AlSb0.8As0.2? ML-estimated bandgap is 1.8 eV.

AgAl0.9In0.1O2? ML-estimated bandgap is 3.3 eV.

Cd4Ga5KS12? ML-estimated bandgap is 2.7 eV.

Tl2HgSi0.3Ge0.7Se4? ML-estimated bandgap is 1.1 eV.

ScBr3? ML-estimated bandgap is 3.8 eV.

As4O12Ru? ML-estimated bandgap is 2.3 eV.

In0.03Sb0.97I3? ML-estimated bandgap is 2.0 eV.

Br6GeK2? ML-estimated bandgap is 2.9 eV.